Machine-learning estimates, not calculations

ML-r²SCAN+rVV10 gives tetragonal TiAl(110) on an orthorhombic Rb2P3(111) substrate (remark: this method failed a lab check: work of separation) a work of separation of 1.36 J/m². ML-r²SCAN+rVV10 predicts that WC-type MoP(10-10) on a tetragonal InGaSb2(001) [zincblende (100)] substrate (remark: this method failed a lab check: work of separation) has a work of separation of 1.09 J/m². ML-r²SCAN+rVV10 gives tetragonal Ir3Si(001) on a delafossite PtCoO2(0001) substrate a work of separation of 5.76 J/m². ML-r²SCAN+rVV10 predicts that hexagonal Co(10-11) on a fcc Pd(111) substrate has a work of separation of 3.99 J/m².